Estimates, from a fitted model

For each compound: ML-estimated θ_D [kelvins]; ML-estimated thermal expansion coefficient [10⁻⁶/K]; ML-estimated bulk modulus B [GPa]; ML-estimated highest phonon frequency [cm⁻¹]
TiBaPb is 167 15.1 33.4 197
Ta3InS6 is 241 11.1 64 429
Gd2As5 is 258 12.2 69 242
BaZnGeS4 is 254 12.6 36.3 443
LaCu2As is 278 15.6 86 210
KEu3InSiS7 is 238 14.5 41.5 493
MnFeVO4 is 432 8.2 124 723
TiCr0.3GeMo0.7 is 433 10.2 164 332
Ta1.65Pb0.35 is 237 7.1 168 193
MgSiCu2 (Fm-3m) is 406 17.6 102 336
As2SnCo is 309 11.0 99 282
Nb1.5Ta1.5Co1.02S6 is 337 11.2 95 428
Zr0.9Ti0.1Zn2 is 338 13.3 109 277
YNi2Al2N is 453 10.6 150 532
Ti0.79V0.21S is 525 12.0 128 386
LaCoAu5 is 182 15.2 125 190
GdCu2Bi2Se2O4 is 232 15.2 65 496
SiZrCu is 461 10.5 141 383
YCoN2 is 482 8.4 170 756
EuSr is 127 26.9 11.8 87.3
RbBeBr3 is 135 38.3 12.6 509
Ca6Al2P2Pt3O20 is 409 9.7 111 992
BaGe0.8Sn0.2 is 190 17.3 33.8 197
AgPdSO6 is 284 15.4 55 1002